A fitted model's guesses (not simulated directly):

[ML-r2SCAN+rVV10] SrCaTi3Sn3O14 [P-1]: bulk modulus = 144 GPa
[ML-r2SCAN] CaY2Zn3O7 [R3c], (11-23) face: surface energy = 1.19 J/m2
[ML-r2SCAN] hafnium trialuminide/α-Ga2O3(0001) Schottky contact: interface energy = -3.27 J/m²
[ML-r2SCAN with HSE06 band edges] ZrIr3 on 3C-SiC(001) (remark: this method failed a lab check): electron barrier = 0.63 eV